ML estimates for real and hypothetical materials (not first-principles results)

We ran ML-r²SCAN+rVV10 with HSE06 band edges on a Sb (0001)/Sr-ended orthorhombic perovskite-type SrHfO$_{3}$ (101) stack and found that its Schottky barrier Φ$_{n}$ is 3.75 eV. When Cu(111) on CaTiO3(001) (orthorhombic perovskite structure) is calculated with ML-r²SCAN+rVV10 with HSE06 band edges, the Schottky barrier Φ$_{n}$ is 0.26 eV. We ran ML-r²SCAN+rVV10 with HSE06 band edges on Ir(001) on LaGaO3(120) (orthorhombic perovskite structure) and found that its Schottky barrier Φ$_{n}$ is 2.82 eV. We ran ML-r²SCAN+rVV10 with HSE06 band edges on a Cu$_{3}$Au (111)/Ga$_{2}$O$_{3}$ (0001) (corundum type) stack and found that its Schottky barrier Φ$_{n}$ is 1.96 eV. When a Cu$_{3}$Au (111)/rutile-type MgF$_{2}$ (101) stack is calculated with ML-r²SCAN+rVV10 with HSE06 band edges, the Schottky barrier Φ$_{n}$ is 3.47 eV. We ran ML-r²SCAN+rVV10 with HSE06 band edges on Pt(111) on Si2N2O(010) (sinoite structure) and found that its Schottky barrier Φ$_{n}$ is 4.69 eV. We ran ML-r²SCAN+rVV10 with HSE06 band edges on a Sb (0001)/ZrO$_{2}$ (111) (baddeleyite type) stack and found that its Schottky barrier Φ$_{n}$ is 1.63 eV. When an Al (001)/wolframite-type MgWO$_{4}$ ($\bar{1}$11) stack is calculated with ML-r²SCAN+rVV10 with HSE06 band edges, the Schottky barrier Φ$_{n}$ is 0.47 eV. We ran ML-r²SCAN+rVV10 with HSE06 band edges on Al(111) on Zr-ended SrZrO3(010) (orthorhombic perovskite structure) and found that its Schottky barrier Φ$_{n}$ is 1.26 eV. We ran ML-r²SCAN+rVV10 with HSE06 band edges on a Fe (110)/ZrO$_{2}$ (110) (polar orthorhombic hafnia type) stack and found that its Schottky barrier Φ$_{n}$ is 1.83 eV. When an Al (001)/berlinite-type AlPO$_{4}$ (10$\bar{1}$2) stack is calculated with ML-r²SCAN+rVV10 with HSE06 band edges, the Schottky barrier Φ$_{n}$ is 2.32 eV. We ran ML-r²SCAN+rVV10 with HSE06 band edges on a Pb (111)/X2 oxyorthosilicate-type Y$_{2}$SiO$_{5}$ ($\bar{1}$11) stack and found that its Schottky barrier Φ$_{n}$ is 2.93 eV.